## CaW₆O₁₂ (space group R3̄)
ML-r2SCAN+U results
remark: without LO-TO splitting
highest phonon wavenumber at q = 0 (without LO–TO splitting): 846 cm⁻¹